Estimates for ideal, clean interfaces

Crystal  Functional  Remark  Result
trigonal titanium diselenide (0001)/rhombohedral AgScO₂ (0001) interface  ML-estimated r2SCAN+rVV10  this method failed a lab check: work of separation  work of separation per unit area 0.99 J/m^2
Mg(0001) on WO2(100) (tugarinovite structure)  ML-estimated r2SCAN+rVV10  this method has passed no lab check, and failed one on pairs that react  interface separation energy 1.53 J/m^2
Fm-3m Au(100) on I-42m Cu2ZnSiTe4(001)  ML-estimated r2SCAN+rVV10  this method failed a lab check: work of separation  work of separation per unit area 1.26 J/m^2
fcc aluminum (100)/monoclinic tantalum diantimonide (20-1) interface  ML-estimated r2SCAN+rVV10  -  work of separation per unit area 1.47 J/m^2
interface between platinum (001) and tantalum hemicarbide (0001)  ML-estimated r2SCAN+rVV10  this method has passed no lab check, and failed one on pairs that react  interface separation energy 6.9 J/m^2
interface between Pt₃Sn (111) and lithium carbonate (001)  ML-estimated r2SCAN+rVV10  this method failed a lab check: a work of adhesion's change between two substrates  interface separation energy 0.45 J/m^2
cubic lead selenide (100)/cubic lead sulfide (110) interface  ML-estimated r2SCAN+rVV10  -  work of separation per unit area 0.45 J/m^2
γ′-Cu₃Al (100)/cubic hafnium oxide (110) interface  ML-estimated r2SCAN+rVV10  this method failed a lab check: work of separation  work of separation per unit area 1.37 J/m^2